Surrogate-model predictions

[ML-HSE06] zincblende silicon carbide, B_Si–Be_Si (remark: shallow levels aren't counted): (-/2-) charge transition level above the VBM = 1.18 eV
[ML-predicted HSE06] β-Ga2O3 in C2/m, Hf on Ga's site next to interstitial Fe (remark: shallow levels aren't counted): (2+/+) charge transition level above the VBM = 3.23 eV